Learned estimates of DFT results for real and hypothetical materials

[ML-r2SCAN] AlNa₅O₄ (001) [P2₁/m, no. 11], from the bulk band edges: VBM depth below vacuum = 3.30 eV